an ML model of a dielectric-dependent hybrid + SOC predicts that the β-Al0.75In0.5Ga0.75O3/β-(Al0.125Ga0.875)2O3 heterojunction, (−201) orientation, at the in-plane lattice constant of β-AlIn0.25Ga0.75O3 (remark: this method failed a lab check) has an electron barrier from the first layer into the second of 0.0 eV.
an ML model of a dielectric-dependent hybrid + SOC predicts that the La0.5Bi0.5LuO3/YScO3 heterojunction, (001) orientation, at the in-plane lattice constant of LaScO3 (remark: this method failed a lab check) has an electron barrier from the first layer into the second of 1.7 eV.
an ML model of a dielectric-dependent hybrid + SOC gives β-Ga2O3/β-Al0.25Ga1.75O3 on β-AlIn0.5Ga0.5O3(−201) (remark: this method failed a lab check) an electron barrier from the first layer into the second of 0.2 eV.
an ML model of a dielectric-dependent hybrid + SOC gives the β-(Al0.125Ga0.875)2O3/β-Al1.25In0.25Ga0.5O3 heterojunction, (001) orientation, at the in-plane lattice constant of β-Al0.5Ga1.5O3 (remark: this method failed a lab check) an electron barrier from the first layer into the second of 0.4 eV.
an ML model of a dielectric-dependent hybrid + SOC predicts that the CaHfO3/SrZr0.5Sn0.5O3 heterojunction, (001) orientation, at the in-plane lattice constant of AgTaO3 (remark: this method failed a lab check) has an electron barrier from the first layer into the second of 0.0 eV.
an ML model of a dielectric-dependent hybrid + SOC predicts that the SrSn0.5Ti0.5O3/Ba0.5Pb0.5Sn0.25Ti0.75O3 heterojunction, (001) orientation, at the in-plane lattice constant of AgNbO3 (remark: this method failed a lab check) has an electron barrier from the first layer into the second of -1.5 eV.
an ML model of a dielectric-dependent hybrid + SOC gives the CaSnO3/PbGeO3 heterojunction, (001) orientation, at the in-plane lattice constant of SrHfO3 (remark: this method failed a lab check) an electron barrier from the first layer into the second of -2.0 eV.
an ML model of a dielectric-dependent hybrid + SOC gives the K0.5Na0.5NbO3/PbSnO3 heterojunction, (001) orientation, at the in-plane lattice constant of PbZr0.75Sn0.25O3 (remark: this method failed a lab check) an electron barrier from the first layer into the second of 0.4 eV.